# Learned estimates of DFT results for real and hypothetical materials

Crystal; Symmetry; Method; Shear modulus [GPa]
Cr3SiB3; Cmcm, #63; ML-r²SCAN; 182
ScAl2CON; R-3m; ML-r2SCAN+U; 136
Bi3LuO6; Ia-3, #206; ML-r2SCAN+rVV10; 34
Pt12AlSn8Sb3Ba12; P1, #1; ML-r2SCAN+rVV10; 23
Cs2TlBi; Fm-3m; ML-r2SCAN+rVV10; 8
NiEr5S4; I4/m, #87; ML-r²SCAN; 54
Cu24CrZr6Li5; P-4m2, #115; ML-PBEsol; 52
PdNi3Fe2; Pmm2, #25; ML-r²SCAN; 74
ZnIr; Imma; ML-r²SCAN; 96
Th2FeAl4Ge2; I4/mmm; ML-r²SCAN; 64
AgPrAs2; Pnma, #62; ML-r²SCAN; 43
MoTcCo3Sr2O12; Cm, #8; ML-r2SCAN+U; 43
SnCu2SeS2; Cc, #9; ML-r²SCAN; 28
VTiBC; R-3m; ML-r²SCAN; 186
Ru2Tc5Zn2Zr3; P2/m, #10; ML-r²SCAN; 74
BiSbTe; Pbam, #55; ML-r2SCAN+rVV10; 14
La5CO4; R-3m, #166; ML-r²SCAN; 62
Pt6Ca2Ba; P2/m, #10; ML-r²SCAN; 47
LiP3; Pmn2_1, #31; ML-r2SCAN+rVV10; 19
TiScSi2; Pbam, #55; ML-r2SCAN+rVV10; 91
AgCs3I2; P-3m1, #164; ML-r²SCAN; 4.5
Pd5Ag2Cu12Ga3Mn8; P-3m1, #164; ML-r²SCAN; 43
Mg4CuRu12; Im-3m; ML-r²SCAN; 75
Zn6Cu2Pd; P-62m, #189; ML-r²SCAN; 35